None of the values below was calculated or measured; each is a machine-learned estimate of what the named method would yield. Some random noise has been added.

Result for In(101) on Ta-ended ε-Fe2N-type Ta2N(0001) with F at a dose of 1.2e15 cm^-2 trapped beneath the film (remark: this method has passed no lab check, and failed one on pairs that react), ML-predicted r2SCAN+rVV10 level, relaxed work of separation: 0.5 J/m2.
ML-predicted r2SCAN puts the film-substrate work of separation (including relaxation, with the impurity remaining on the surface where it is more stable) for baddeleyite-type HfO2(001) covered first with 3.2e14 atoms/cm² of Cr and then with Ta(110) (remark: not checked against measurements) at 1.8 J/m2.
Applied to Zn(0001) on β-NaFeO2-type LiGaO2(100) with Cl at a dose of 3.2e14 cm^-2 between them (remark: not checked against measurements), ML-predicted r2SCAN gives the work of separation (relaxed, with the impurity staying on whichever surface gives the lower energy) as 1.0 J/m².
The ML-predicted r2SCAN data give the relaxed separation work for a layer of W(110) on a substrate of NbN(110) (rock salt structure) with an amount of B equivalent to 0.67 ML sandwiched between them (remark: not checked against measurements) as 3.8 J/m².
Entry for the In(101)/B-ended TaB2(0001) (aluminium diboride structure) boundary decorated with 13.5 atoms of Al per square nanometre (remark: not checked against measurements): ML-predicted r2SCAN relaxed separation work = 0.79 J/m2.
